Learned estimates of DFT results (not simulated directly).

ML-r²SCAN run on Sb20As3PC12 in C2/m finished: λ × ρ0 = 90 ×10⁻¹⁶ Ω m²
ML-r²SCAN+rVV10 run on TiSeO in P3m1 finished: λ × ρ0 = 120 ×10⁻¹⁶ Ω m²
ML-r²SCAN run on Si₆GeB₂ in No. 139 finished: λ × ρ0 = 52.1 ×10⁻¹⁶ Ω m²
ML-r²SCAN run on ScOAlSi in No. 36 finished: λ × ρ0 = 41.0 ×10⁻¹⁶ Ω m²
ML-r²SCAN run on Ca₃MgPt₈ in No. 160 finished: λ × ρ0 = 12.7 ×10⁻¹⁶ Ω m²
ML-r²SCAN run on Fe₃Co₄Ni in No. 150 finished: λ × ρ0 = 9.3 ×10⁻¹⁶ Ω m²
ML-r²SCAN run on NbIn₅ in No. 65 finished: λ × ρ0 = 18.2 ×10⁻¹⁶ Ω m²
ML-r²SCAN run on Ce₃Ru₄Tm₁₂ in No. 194 finished: λ × ρ0 = 46.6 ×10⁻¹⁶ Ω m²
ML-r²SCAN run on Ba₄Zn₃Si₄Ni₉ in No. 107 finished: λ × ρ0 = 21.2 ×10⁻¹⁶ Ω m²
ML-r²SCAN run on Fe₃Ir₂ in No. 12 finished: λ × ρ0 = 15.0 ×10⁻¹⁶ Ω m²
ML-r²SCAN run on HfMg₂₁Ti₇Si₉Ir₁₂ in No. 129 finished: λ × ρ0 = 34.1 ×10⁻¹⁶ Ω m²
ML-r²SCAN+rVV10 run on Ca₄BiGeN in No. 107 finished: λ × ρ0 = 133 ×10⁻¹⁶ Ω m²
ML-r²SCAN run on Na₂Li in No. 129 finished: λ × ρ0 = 14.7 ×10⁻¹⁶ Ω m²
ML-r²SCAN run on BaSrAl₂Sn₂ in No. 164 finished: λ × ρ0 = 26.9 ×10⁻¹⁶ Ω m²
ML-r²SCAN run on Pt₄Te₅ in No. 139 finished: λ × ρ0 = 19.7 ×10⁻¹⁶ Ω m²
ML-r²SCAN run on Ca₄Ir₃C₅ in No. 72 finished: λ × ρ0 = 32.3 ×10⁻¹⁶ Ω m²